crystal & space group & theory & bulk modulus K [GPa] \\
\hline
Sc3Se3S & P4mm & ML-r2SCAN meta-GGA & 74 \\